Surrogate-model predictions

crystal	space group	system	functional	binding energy (positive if they attract) (P_O(+3) + H_i(+1) → P_O–H_i(+4)) [eV]
monoclinic HfO2	P21/c	complex of a P_O substitution and a H_i interstitial	surrogate HSE06	-0.05